# A fitted model's guesses for known or invented materials

At the ML-r2SCAN level, Ra8Fe2Ru2O13 [C2/m] shows a magnon bandwidth of 96 meV.